the In0.4375Al0.5625As0.375P0.625–In0.75Al0.125Ga0.125As heterointerface, pseudomorphic on In0.375Al0.625As(001) was studied in ML-HSE06 + SOC (remark: this method failed a lab check), where its hole barrier from the first layer into the second equals -0.5 eV. the AlSb–AlxGa1−xSb (x = 0.25) heterointerface, pseudomorphic on GaSb(001) was studied in ML-HSE06 + SOC (remark: this method failed a lab check), where its hole barrier from the first layer into the second equals -0.3 eV. Within ML-HSE06 + SOC, the In0.0625Al0.9375As0.3125P0.6875–GaAs1−xPx (x = 0.375) heterointerface, pseudomorphic on GaAs(110) (remark: this method failed a lab check) is found to have a hole barrier from the first layer into the second of -0.6 eV. the Zn0.25Mg0.75S0.4375Te0.5625–CdS1−xSex (x = 0.9375) heterointerface, pseudomorphic on In0.5625Al0.4375As(001) was studied in ML-HSE06 + SOC (remark: this method failed a lab check), where its hole barrier from the first layer into the second equals 0.2 eV. Within ML-HSE06 + SOC, the InAs–CdxMg1−xS (x = 0.5625) heterointerface, pseudomorphic on InP(001) (remark: this method failed a lab check) is found to have a hole barrier from the first layer into the second of 1.8 eV. the ZnxCd1−xSe (x = 0.5625)–In0.75Ga0.25As0.3125P0.6875 heterointerface, pseudomorphic on Zn0.625Cd0.375Se(001) was studied in ML-HSE06 + SOC (remark: this method failed a lab check), where its hole barrier from the first layer into the second equals -0.6 eV. Within ML-HSE06 + SOC, GaAs0.5625Sb0.4375/In0.375Al0.625As on ZnTe(110) (remark: this method failed a lab check) is found to have a hole barrier from the first layer into the second of 0.6 eV. the InxAl1−xP (x = 0.125)–InAs1−xPx (x = 0.0625) heterointerface, pseudomorphic on InP(001) was studied in ML-HSE06 + SOC (remark: this method failed a lab check), where its hole barrier from the first layer into the second equals -0.7 eV. In0.9375Al0.0625As0.6875Sb0.3125/Al0.375Ga0.625As0.4375Sb0.5625 on InP(001) was studied in ML-HSE06 + SOC (remark: this method failed a lab check), where its hole barrier from the first layer into the second equals 0.2 eV. Within ML-HSE06 + SOC, the Si1−xGex (x = 0.5625)–Si1−xGex (x = 0.0625) heterointerface, pseudomorphic on Ge(001) (remark: this method failed a lab check) is found to have a hole barrier from the first layer into the second of 0.2 eV. Within ML-HSE06 + SOC, the CdS1−xTex (x = 0.1875)–In0.4375Al0.5625As0.4375P0.5625 heterointerface, pseudomorphic on GaP(001) (remark: this method failed a lab check) is found to have a hole barrier from the first layer into the second of -0.3 eV. the CdSe–AlSb heterointerface, pseudomorphic on InP(001) was studied in ML-HSE06 + SOC (remark: this method failed a lab check), where its hole barrier from the first layer into the second equals -1.3 eV. Within ML-HSE06 + SOC, the Si0.75Ge0.125Sn0.125–Si1−xGex (x = 0.03125) heterointerface, pseudomorphic on Si0.75Ge0.25(001) (remark: this method failed a lab check) is found to have a hole barrier from the first layer into the second of 0.5 eV. Within ML-HSE06 + SOC, the Zn0.25Cd0.75S0.8125Se0.1875–AlAs1−xSbx (x = 0.4375) heterointerface, pseudomorphic on InP(001) (remark: this method failed a lab check) is found to have a hole barrier from the first layer into the second of -1.3 eV. the In0.1875Al0.5Ga0.3125As0.4375Sb0.5625–In0.6875Al0.3125As0.8125Sb0.1875 heterointerface, pseudomorphic on GaSb(001) was studied in ML-HSE06 + SOC (remark: this method failed a lab check), where its hole barrier from the first layer into the second equals 0.2 eV. the AlxGa1−xSb (x = 0.25)–InAs1−xPx (x = 0.5625) heterointerface, pseudomorphic on GaSb(001) was studied in ML-HSE06 + SOC (remark: this method failed a lab check), where its hole barrier from the first layer into the second equals 0.6 eV. the Zn0.4375Cd0.3125Mg0.25S0.125Te0.875–AlP heterointerface, pseudomorphic on GaSb(001) was studied in ML-HSE06 + SOC (remark: this method failed a lab check), where its hole barrier from the first layer into the second equals 0.1 eV. Within ML-HSE06 + SOC, the AlxGa1−xP (x = 0.9375)–InxAl1−xAs (x = 0.4375) heterointerface, pseudomorphic on InAs(001) (remark: this method failed a lab check) is found to have a hole barrier from the first layer into the second of -0.2 eV. the CdS0.6875Se0.0625Te0.25–In0.5Al0.5As0.875P0.125 heterointerface, pseudomorphic on Al0.0625Ga0.9375Sb(001) was studied in ML-HSE06 + SOC (remark: this method failed a lab check), where its hole barrier from the first layer into the second equals -0.5 eV. the GaAs–ZnS1−xTex (x = 0.3125) heterointerface, pseudomorphic on In0.5625Al0.4375P(001) was studied in ML-HSE06 + SOC (remark: this method failed a lab check), where its hole barrier from the first layer into the second equals 0.5 eV. Within ML-HSE06 + SOC, ZnS0.625Te0.375/GaAs on GaAs(110) (remark: this method failed a lab check) is found to have a hole barrier from the first layer into the second of -0.5 eV. Hg0.5Cd0.5Te/Hg0.4375Cd0.5625S0.375Te0.625 on InAs0.9375Sb0.0625(110) was studied in ML-HSE06 + SOC (remark: this method failed a lab check), where its hole barrier from the first layer into the second equals 0.4 eV. Within ML-HSE06 + SOC, the InxGa1−xSb (x = 0.1875)–InxAl1−xSb (x = 0.5) heterointerface, pseudomorphic on GaSb(001) (remark: this method failed a lab check) is found to have a hole barrier from the first layer into the second of 0.1 eV. Within ML-HSE06 + SOC, the Hg0.3125Zn0.4375Cd0.25S–ZnS0.625Se0.0625Te0.3125 heterointerface, pseudomorphic on ZnSe(001) (remark: this method failed a lab check) is found to have a hole barrier from the first layer into the second of -0.8 eV. Ge/MgSe on GaSb(001) was studied in ML-HSE06 + SOC (remark: this method failed a lab check), where its hole barrier from the first layer into the second equals 2.3 eV. the HgxCd1−xS (x = 0.0625)–HgxZn1−xTe (x = 0.5625) heterointerface, pseudomorphic on Zn0.125Mg0.875Se(001) was studied in ML-HSE06 + SOC (remark: this method failed a lab check), where its hole barrier from the first layer into the second equals -1.8 eV. the In0.125Ga0.875As0.125Sb0.875–InxGa1−xAs (x = 0.6875) heterointerface, pseudomorphic on InAs(001) was studied in ML-HSE06 + SOC (remark: this method failed a lab check), where its hole barrier from the first layer into the second equals 0.5 eV. Within ML-HSE06 + SOC, ZnSe0.0625Te0.9375/Zn0.625Mg0.375Se0.25Te0.75 on In0.5Ga0.5As(001) (remark: this method failed a lab check) is found to have a hole barrier from the first layer into the second of 0.4 eV. Within ML-HSE06 + SOC, the Al0.5Ga0.5As0.875Sb0.125–In0.3125Al0.125Ga0.5625P heterointerface, pseudomorphic on Al0.9375Ga0.0625As(001) (remark: this method failed a lab check) is found to have a hole barrier from the first layer into the second of 0.4 eV. the In0.625Ga0.375As0.9375P0.0625–Si0.78125Ge0.15625Sn0.0625 heterointerface, pseudomorphic on Si0.875Sn0.125(001) was studied in ML-HSE06 + SOC (remark: this method failed a lab check), where its hole barrier from the first layer into the second equals 0.2 eV. the Al0.625Ga0.375As0.6875P0.3125–InxGa1−xP (x = 0.3125) heterointerface, pseudomorphic on GaAs(001) was studied in ML-HSE06 + SOC (remark: this method failed a lab check), where its hole barrier from the first layer into the second equals 0.0 eV. Within ML-HSE06 + SOC, the In0.3125Al0.5625Ga0.125Sb–InxGa1−xSb (x = 0.3125) heterointerface, pseudomorphic on InP(001) (remark: this method failed a lab check) is found to have a hole barrier from the first layer into the second of -0.2 eV.